Approximate values from a learned model for possibly hypothetical materials (not simulated directly)

single-layer ZrSe$_2$/VTe$_2$ | ML-r²SCAN+rVV10 | unrelaxed work of adhesion 0.3 J m-2
orthorhombic TiNb$_5$C$_5$ in No. 65 | ML-r²SCAN | bulk modulus 269 GPa
film of cubic KBr(100) on tetragonal Zr$_3$GeO$_8$(001) | ML-r²SCAN+rVV10 with HSE06 band edges | valence band offset E$_v$(KBr) − E$_v$(Zr$_3$GeO$_8$) 1.1 eV
monoclinic Y$_2$Nb$_3$Si$_4$ in No. 14 | ML-r²SCAN | bulk modulus 146 GPa
trigonal AcAlSeO$_6$ in No. 163 | ML-r²SCAN | hole effective mass m$_h$* 3 m_e
monoclinic C$_7$H$_3$Li$_2$NO$_4$ in No. 15 | ML-r²SCAN (remark: without LO-TO splitting) | maximum zone-center phonon frequency (no LO-TO splitting) 3303 cm⁻¹
LaAlCuSbTe3 in Pnma | ML-G0W0 with spin-orbit coupling | predicted E$_{gap}$ 0.9 eV
amorphous Bi48Ta43Pd9 oxide | ML-r²SCAN+rVV10 (remark: a learned potential made the glass) | formation energy per atom (E$_{form}$) -2.2 eV/atom
Ge2Nb2Ru in P-4, (101) surface | ML-RPBE | DFT-RPBE adsorption energy E$_{ads}$ of O -1.4 eV
single-layer SnO/TaC(100) | ML-r²SCAN+rVV10 with HSE06 band edges (remark: this method failed a lab check) | E$_c$ − E$_F$ at the interface 1.3 eV
orthorhombic Cs$_2$Ge$_2$ICl$_5$ in No. 38 | ML-r²SCAN+rVV10 | hole effective mass m$_h$* 0.16 m_e
film of monoclinic InNbO$_4$(010) on rhombohedral RbLuS$_2$(10$\bar{1}$4) | ML-r²SCAN+rVV10 with HSE06 band edges | valence band offset E$_v$(InNbO$_4$) − E$_v$(RbLuS$_2$) -2.2 eV
In$_{0.3125}$Al$_{0.4375}$Ga$_{0.25}$As$_{0.8125}$Sb$_{0.1875}$/In$_{0.6875}$Ga$_{0.3125}$As$_{0.3125}$P$_{0.6875}$ heterostructure (substrate: GaSb(001)) | ML-HSE06+SOC (remark: this method failed a lab check) | conduction band offset E$_c$(In$_{0.6875}$Ga$_{0.3125}$As$_{0.3125}$P$_{0.6875}$) − E$_c$(In$_{0.3125}$Al$_{0.4375}$Ga$_{0.25}$As$_{0.8125}$Sb$_{0.1875}$) -0.2 eV
hexagonal Sb$_2$P$_2$Au$_4$Se$_{11}$ in No. 186 | ML-r²SCAN+rVV10 | hole effective mass m$_h$* 1.4 m_e
hexagonal LiSnN in No. 186 | ML-r²SCAN+rVV10 | shear modulus 40 GPa
cubic ZnS(110)/orthorhombic DyCl$_3$(010), fit 2 | ML-r²SCAN+rVV10 (remark: this method failed a lab check) | work of separation W$_{sep}$ 0.2 J m-2